Estimates for ideal, clean interfaces

crystal & functional & interfacial work of separation [J m⁻²] \\
\hline
Fd-3m LaNi2(111) on Fm-3m TiC(100) & ML-predicted r2SCAN+rVV10 & 2.2 \\